Neural-network predictions for possibly hypothetical materials

When triclinic LiC5N2H5I [P1] is calculated with ML-r2SCAN+rVV10, the bulk over shear modulus is 2.4. We ran ML-r2SCAN shifted to the HSE06 gap on hexagonal CsTlRh2S4 [P-6m2] and found that its onset of direct absorption at 1 per μm is 1.9 eV.